## magnesium sulfide (100) [Fm$\bar{3}$m]/potassium peroxide (111) [Cmce] junction
ML-r²SCAN+rVV10 results
remark: this method failed a lab check
work of separation per unit area: 0.19 J/m^2